At the ML-DFT (r2SCAN) level, orthorhombic CuIrTa in Imm2, orthorhombic shows a universal anisotropy index of 1.7.